Estimates for ideal, clean interfaces

Compound  Method  Remark  Result
P6/mmm AlB2(10-11) on Pm-3m KZnF3(110)  estimated r2SCAN+rVV10  this method failed a lab check: work of separation  work of separation per unit area 1.18 J/m2
tetragonal Pt3Ge (101) on hexagonal Re (0001)  estimated r2SCAN+rVV10  -  work of separation per unit area 4.53 J/m2
Pm-3m NdCd(110) on I4/mmm TiGa3(112)  estimated r2SCAN+rVV10  -  work of separation per unit area 2.25 J/m2
P63/mmc LiO(10-12) on Pnma GaO2H(100)  estimated r2SCAN+rVV10  -  work of separation per unit area 1.71 J/m2
cubic Cs (110) on cubic ScB12 (110)  estimated r2SCAN+rVV10  -  work of separation per unit area 1.29 J/m2
cubic ThN (111) on hexagonal Pd2Si (0001)  estimated r2SCAN+rVV10  -  work of separation per unit area 4.25 J/m2
R-3m RbDyO2(10-14) on Immm RbO(011)  estimated r2SCAN+rVV10  -  work of separation per unit area 0.36 J/m2
hexagonal Ho (0001) on cubic YB12 (110)  estimated r2SCAN+rVV10  -  work of separation per unit area 4.36 J/m2
RuAl (110) in contact with W5Si3 (101)  estimated r2SCAN+rVV10  this method has passed no lab check, and failed one on pairs that react  interface separation energy 4.29 J/m2
orthorhombic SrSn (010) on tetragonal CuAlSe2 (101)  estimated r2SCAN+rVV10  this method failed a lab check: work of separation  work of separation per unit area 0.86 J/m2
cubic Ir2P (100) on orthorhombic YF3 (111)  estimated r2SCAN+rVV10  this method failed a lab check: work of separation  work of separation per unit area 0.66 J/m2
cubic BaF2 (111) on hexagonal Li3As (10-10)  estimated r2SCAN+rVV10  -  work of separation per unit area 0.85 J/m2